A fitted model's guesses for possibly hypothetical materials

We ran ML-r²SCANh on Ag7CuZn16B8O32 in I-42m and found that its formation energy per atom is -1.64 eV per atom.